ML estimates for real and hypothetical materials (not simulated directly)

ML-r²SCAN run on Na2Li3Sb5O15 (space group P21212) finished: volume = 11.6 Å³/atom